Surrogate-model predictions

surrogate r2SCAN+rVV10 run on Im-3m Mo(110) on P-3m1 Sb2Te(0001) finished: work of separation (WoS) = 2.1 J m-2
surrogate r2SCAN+rVV10 run on tetragonal GeO2 (100) on a cubic BaZrO3 (110) substrate finished: work of separation (WoS) = 1.7 J m-2
surrogate r2SCAN+rVV10 run on Cmcm CaAg(010) on F-43m BP(110) (remark: this method failed a lab check: work of separation) finished: work of separation (WoS) = 1.6 J m-2
surrogate r2SCAN+rVV10 run on hexagonal LaGa2 (10-11) on a hexagonal Mg (10-10) substrate finished: work of separation (WoS) = 1.5 J m-2
surrogate r2SCAN+rVV10 run on face-centered cubic Al (100) on an anti-K2NiF4-type Ca4Bi2O (001) substrate (remark: this method failed a lab check: work of separation) finished: work of separation (WoS) = 0.8 J m-2
surrogate r2SCAN+rVV10 run on defect chalcopyrite ZnAl2Te4 (100) on a monoclinic Gd3BiO3 (100) substrate finished: work of separation (WoS) = 0.5 J m-2
surrogate r2SCAN+rVV10 run on Im-3m V(110) on Pnma NiGe(001) finished: work of separation (WoS) = 3.8 J m-2
surrogate r2SCAN+rVV10 run on tetragonal PbTiO3 (100) on a hexagonal YSF (10-10) substrate finished: work of separation (WoS) = 0.7 J m-2
surrogate r2SCAN+rVV10 run on body-centered cubic Na (111) on a MgCu2-type HfMo2 (111) substrate finished: work of separation (WoS) = 1.6 J m-2
surrogate r2SCAN+rVV10 run on bct In (101) on a B1 LiH (100) substrate (remark: this method failed a lab check: work of separation) finished: work of separation (WoS) = 0.4 J m-2
surrogate r2SCAN+rVV10 run on cubic TiC (100) on a post-perovskite CaPtO3 (010) substrate (remark: this method failed a lab check: work of separation) finished: work of separation (WoS) = 1.8 J m-2
surrogate r2SCAN+rVV10 run on CuAu-I-type MnPt (110) on an anti-ThCr2Si2-type Gd2BiO2 (101) substrate finished: work of separation (WoS) = 2 J m-2
surrogate r2SCAN+rVV10 run on tetragonal Pb2ZrTiO6 (110) [perovskite (100)] on a trigonal SrMg2Sb2 (0001) substrate finished: work of separation (WoS) = 1.3 J m-2
surrogate r2SCAN+rVV10 run on cubic TiC (100) on a cubic GeTe (100) substrate (remark: this method failed a lab check: work of separation) finished: work of separation (WoS) = 1 J m-2
surrogate r2SCAN+rVV10 run on P4/mbm YB4(100) on Cmcm HfTe5(010) finished: work of separation (WoS) = 1.2 J m-2
surrogate r2SCAN+rVV10 run on trigonal TiSe2 (0001) on a D0a Cu3Al (100) substrate finished: work of separation (WoS) = 1 J m-2
surrogate r2SCAN+rVV10 run on L12 TmIn3 (110) on an orthorhombic RuSb2 (101) substrate (remark: this method failed a lab check: work of separation) finished: work of separation (WoS) = 2 J m-2
surrogate r2SCAN+rVV10 run on MgCu2-type ZrW2 (100) on an orthorhombic Ir2Si (100) substrate finished: work of separation (WoS) = 6.2 J m-2
surrogate r2SCAN+rVV10 run on Mo(110) on O-ended PdCoO2(0001) (delafossite structure) (remark: this method has passed no lab check, and failed one on pairs that react) finished: interfacial cleavage energy = 4.4 J m-2
surrogate r2SCAN+rVV10 run on Cmc21 BaMgF4(010) on Ama2 Sr2SnS4(010) finished: work of separation (WoS) = 0.7 J m-2
surrogate r2SCAN+rVV10 run on tetragonal FePt (001) on a B2 YbIn (110) substrate finished: work of separation (WoS) = 2.9 J m-2
surrogate r2SCAN+rVV10 run on cubic La (111) on a hexagonal AlN (0001)A substrate (remark: this method failed a lab check: work of separation) finished: work of separation (WoS) = 3.2 J m-2
surrogate r2SCAN+rVV10 run on cubic LaAlO3 (100) on a scheelite-type CaWO4 (001) substrate finished: work of separation (WoS) = 1.6 J m-2
surrogate r2SCAN+rVV10 run on P213 PtAl(110) on P4/mmm FeNi(001) finished: work of separation (WoS) = 3.4 J m-2